{"compound": "monoclinic CrO₆Sr₂Ta", "space_group": "C2/m", "method": "ML-HSE06", "estimated least direct gap [eV]": 4.07}
{"compound": "Na4Ac8NpSb3S24", "space_group": "P-1", "method": "ML-r2SCAN+rVV10", "distance to the next conduction band of its spin [eV]": 0.06}
{"compound": "rhombohedral ClH₃₀In₁₂KN₆O₆", "space_group": "R3̄", "method": "ML-r2SCAN+rVV10", "electron mass (in the ab plane) [m_e]": 0.70}
{"compound": "orthorhombic Ba₆Ge₂Si₉Sr₂Ta₅", "space_group": "Pmm2", "method": "ML-r2SCAN", "unscreened plasma energy of free electrons [eV]": 1.92}